Estimated by a model fitted to DFT

hafnium oxide (HfO2) in #29, complex formed by a missing O atom and interstitial Co (v_O–Co_i) / ML-DFT-HSE06 (remark: shallow levels aren't counted) / E(4+/3+) - E_VBM 2.15 eV
α-quartz silica in #154, complex formed by interstitial N and a Si self-interstitial (N_i–Si_i) / ML-predicted DFT-HSE06 (remark: shallow levels aren't counted) / E(2+/+) - E_VBM 0.7 eV